Surrogate-model predictions

1. HfW2(110) (Fd-3m) deposited on YScO3(100) (Pnma): surrogate r2SCAN+rVV10 (remark: this method failed a lab check: work of separation) work of separation (WoS) 2.48 J/m^2
2. Co2FeAl(100) (Fm-3m) deposited on TaRu(101) (P4/mmm): surrogate r2SCAN+rVV10 work of separation (WoS) 4.65 J/m^2
3. HfO2(010) (Pbca) deposited on YScO3(110) (Pnma): surrogate r2SCAN+rVV10 work of separation (WoS) 3 J/m^2
4. Pt2Te3(0001) (R-3m) deposited on CaSnO3(0001) (R-3): surrogate r2SCAN+rVV10 (remark: this method failed a lab check: work of separation) work of separation (WoS) 0.36 J/m^2
5. Lu(10-11) (P63/mmc) deposited on Co(100) (Fm-3m): surrogate r2SCAN+rVV10 work of separation (WoS) 3.77 J/m^2
6. ZnF2(100) (P42/mnm) deposited on RuSi(100) (P213): surrogate r2SCAN+rVV10 work of separation (WoS) 0.79 J/m^2
7. Pmmn CuTe(001) on Pm-3m MgPd(100): surrogate r2SCAN+rVV10 work of separation (WoS) 1.32 J/m^2
8. V(100) (Im-3m) deposited on Cs(111) (Im-3m): surrogate r2SCAN+rVV10 work of separation (WoS) 0.59 J/m^2